According to an ML model of a dielectric-dependent hybrid + SOC, the β-AlGaO3/β-Al0.75In0.5Ga0.75O3 heterojunction, coherently strained to (010)-oriented β-Al1.5Ga0.5O3 (remark: this method failed a lab check) has a conduction-band offset (β-Al0.75In0.5Ga0.75O3 minus β-AlGaO3) of -1.4 eV.

At the ML model of a dielectric-dependent hybrid + SOC level, AgTaO3/KTaO3 on YInO3(001) (remark: this method failed a lab check) shows a conduction-band offset (KTaO3 minus AgTaO3) of -0.1 eV.

At the ML model of a dielectric-dependent hybrid + SOC level, the KTaxSb1−xO3 (x = 0.25)/PbSnxTi1−xO3 (x = 0.5) heterojunction, coherently strained to (001)-oriented LaAl0.25In0.75O3 (remark: this method failed a lab check) shows a conduction-band offset (PbSn0.5Ti0.5O3 minus KTa0.25Sb0.75O3) of 1.7 eV.

At the ML model of a dielectric-dependent hybrid + SOC level, the CaHfxSn1−xO3 (x = 0.75)/KNbO3 heterojunction, coherently strained to (001)-oriented BiAlO3 (remark: this method failed a lab check) shows a conduction-band offset (KNbO3 minus CaHf0.75Sn0.25O3) of -3.5 eV.

At the ML model of a dielectric-dependent hybrid + SOC level, LaAlO3/NaTa0.5Sb0.5O3 on SrTiO3(001) (remark: this method failed a lab check) shows a conduction-band offset (NaTa0.5Sb0.5O3 minus LaAlO3) of -0.6 eV.

At the ML model of a dielectric-dependent hybrid + SOC level, the SrxPb1−xTiO3 (x = 0.5)/LaGaxIn1−xO3 (x = 0.5) heterojunction, coherently strained to (001)-oriented SrTiO3 (remark: this method failed a lab check) shows a conduction-band offset (LaGa0.5In0.5O3 minus Sr0.5Pb0.5TiO3) of 1.8 eV.

At the ML model of a dielectric-dependent hybrid + SOC level, the LaScO3/SrSnO3 heterojunction, coherently strained to (001)-oriented KTa0.75Nb0.25O3 (remark: this method failed a lab check) shows a conduction-band offset (SrSnO3 minus LaScO3) of -2.5 eV.

According to an ML model of a dielectric-dependent hybrid + SOC, the NaNbxSb1−xO3 (x = 0.5)/BaZrxTi1−xO3 (x = 0.25) heterojunction, coherently strained to (001)-oriented Ba0.5Ca0.5TiO3 (remark: this method failed a lab check) has a conduction-band offset (BaZr0.25Ti0.75O3 minus NaNb0.5Sb0.5O3) of -0.7 eV.

At the ML model of a dielectric-dependent hybrid + SOC level, the β-(AlxGa1−x)2O3 (x = 0.375)/β-AlGaO3 heterojunction, coherently strained to (010)-oriented β-In0.25Ga1.75O3 (remark: this method failed a lab check) shows a conduction-band offset (β-AlGaO3 minus β-Al0.75Ga1.25O3) of 0.3 eV.

At the ML model of a dielectric-dependent hybrid + SOC level, the LaAlxY1−xO3 (x = 0.25)/LaInxLu1−xO3 (x = 0.5) heterojunction, coherently strained to (001)-oriented Ca0.5Pb0.5HfO3 (remark: this method failed a lab check) shows a conduction-band offset (LaIn0.5Lu0.5O3 minus LaAl0.25Y0.75O3) of -0.5 eV.

According to an ML model of a dielectric-dependent hybrid + SOC, the BaxPb1−xSnO3 (x = 0.5)/PbTiO3 heterojunction, coherently strained to (001)-oriented Ba0.5Sr0.5TiO3 (remark: this method failed a lab check) has a conduction-band offset (PbTiO3 minus Ba0.5Pb0.5SnO3) of 0.2 eV.

According to an ML model of a dielectric-dependent hybrid + SOC, the Ba0.5Sr0.5Hf0.5Sn0.5O3/PbZrO3 heterojunction, coherently strained to (001)-oriented BaZr0.75Sn0.25O3 (remark: this method failed a lab check) has a conduction-band offset (PbZrO3 minus Ba0.5Sr0.5Hf0.5Sn0.5O3) of -1.7 eV.

According to an ML model of a dielectric-dependent hybrid + SOC, the K0.5Ag0.5Ta0.5Nb0.5O3/SrHfO3 heterojunction, coherently strained to (001)-oriented LaScO3 (remark: this method failed a lab check) has a conduction-band offset (SrHfO3 minus K0.5Ag0.5Ta0.5Nb0.5O3) of 2.7 eV.

At the ML model of a dielectric-dependent hybrid + SOC level, SrZr0.5Ti0.5O3/Sr0.5Pb0.5Sn0.25Ti0.75O3 on BaSn0.5Ge0.5O3(001) (remark: this method failed a lab check) shows a conduction-band offset (Sr0.5Pb0.5Sn0.25Ti0.75O3 minus SrZr0.5Ti0.5O3) of -0.8 eV.

At the ML model of a dielectric-dependent hybrid + SOC level, Ca0.5Pb0.5HfO3/Ba0.5Pb0.5ZrO3 on Ca0.5Pb0.5HfO3(001) (remark: this method failed a lab check) shows a conduction-band offset (Ba0.5Pb0.5ZrO3 minus Ca0.5Pb0.5HfO3) of -0.7 eV.

According to an ML model of a dielectric-dependent hybrid + SOC, β-Al1.5Ga0.5O3/β-In0.5Ga1.5O3 on β-Al0.25Ga1.75O3(−201) (remark: this method failed a lab check) has a conduction-band offset (β-In0.5Ga1.5O3 minus β-Al1.5Ga0.5O3) of -1.5 eV.

At the ML model of a dielectric-dependent hybrid + SOC level, the β-(AlxGa1−x)2O3 (x = 0.375)/β-(AlxGa1−x)2O3 (x = 0.75) heterojunction, coherently strained to (010)-oriented β-In0.25Ga1.75O3 (remark: this method failed a lab check) shows a conduction-band offset (β-Al1.5Ga0.5O3 minus β-Al0.75Ga1.25O3) of 0.7 eV.

According to an ML model of a dielectric-dependent hybrid + SOC, the β-Ga2O3/β-(AlxGa1−x)2O3 (x = 0.625) heterojunction, coherently strained to (−201)-oriented β-Al0.75Ga1.25O3 (remark: this method failed a lab check) has a conduction-band offset (β-Al1.25Ga0.75O3 minus β-Ga2O3) of 1.1 eV.

According to an ML model of a dielectric-dependent hybrid + SOC, the KxNa1−xNbO3 (x = 0.5)/AgSbO3 heterojunction, coherently strained to (001)-oriented LaAlO3 (remark: this method failed a lab check) has a conduction-band offset (AgSbO3 minus K0.5Na0.5NbO3) of -1.3 eV.

According to an ML model of a dielectric-dependent hybrid + SOC, the NaSbO3/Sr0.5Pb0.5Zr0.25Sn0.75O3 heterojunction, coherently strained to (001)-oriented LaYO3 (remark: this method failed a lab check) has a conduction-band offset (Sr0.5Pb0.5Zr0.25Sn0.75O3 minus NaSbO3) of 2.6 eV.

According to an ML model of a dielectric-dependent hybrid + SOC, β-Al0.75Ga1.25O3/β-Al1.25Ga0.75O3 on β-AlIn0.25Ga0.75O3(−201) (remark: this method failed a lab check) has a conduction-band offset (β-Al1.25Ga0.75O3 minus β-Al0.75Ga1.25O3) of 0.5 eV.

At the ML model of a dielectric-dependent hybrid + SOC level, the SrZrxSn1−xO3 (x = 0.5)/KTaO3 heterojunction, coherently strained to (001)-oriented LaInO3 (remark: this method failed a lab check) shows a conduction-band offset (KTaO3 minus SrZr0.5Sn0.5O3) of -2.5 eV.

At the ML model of a dielectric-dependent hybrid + SOC level, the β-Al0.5In0.25Ga1.25O3/β-(AlxIn1−x)2O3 (x = 0.75) heterojunction, coherently strained to (010)-oriented β-In0.25Ga1.75O3 (remark: this method failed a lab check) shows a conduction-band offset (β-Al1.5In0.5O3 minus β-Al0.5In0.25Ga1.25O3) of 0.6 eV.

At the ML model of a dielectric-dependent hybrid + SOC level, the KTaxSb1−xO3 (x = 0.5)/NaSbO3 heterojunction, coherently strained to (001)-oriented LaAlO3 (remark: this method failed a lab check) shows a conduction-band offset (NaSbO3 minus KTa0.5Sb0.5O3) of -2.0 eV.